Machine-learning estimates, not calculations

cubic TaIr3(111) on monoclinic TaTe2(20-1); ML-estimated r2SCAN+rVV10; work of separation: 1.65 J/m2
Pnma ZrGe(010) on Pm-3m FeNi3(100); ML-estimated r2SCAN+rVV10; work of separation: 3.94 J/m2